Output of a DFT surrogate for real and hypothetical materials (not first-principles results):

[ML-r2SCAN meta-GGA] In5Pd4Ni (#123): ZPVE = 20.5 meV per atom
[ML-r2SCAN+rVV10 with HSE06 band edges] tetragonal CdSnP2(110)/orthorhombic Si2CN4(100) heterointerface: Ec(CdSnP2) - Ec(Si2CN4) = -3.10 eV